| crystal | symmetry | theory | bulk resistivity at room temperature [μΩ·cm] |
|---|---|---|---|
| LaPtSi | P2$_1$3 | ML-PBEsol+SOC | 131 |
| Pt$_2$Zr | I4/mmm | ML-r²SCAN | 12.7 |
| TaFe4Ir | P3m1 | ML-PBEsol+SOC | 69 |
| Al$_2$DyZn$_2$ | I4/mmm | ML-r²SCAN | 11.3 |
| Cu$_7$Se$_4$ | Cmm2 | ML-r²SCAN | 78 |
| Sn$_2$Zr | Cmcm | ML-r²SCAN | 29.0 |
| MnFe2GeN | Amm2 | ML-GGA-PBEsol | 73 |
| Rh$_8$Sn$_2$Ti | Immm | ML-PBEsol+SOC | 48 |
| tetragonal Pt$_2$Si | - | ML-PBEsol+SOC | 4.8 |
| Er$_3$Hf$_8$LiN$_{12}$ | Pmmm | ML-r²SCAN | 20.0 |
| AcGe$_2$ | Cmmm | ML-r²SCAN | 52 |
| Zr2TaRe3 | R-3m | ML-r²SCAN | 30.4 |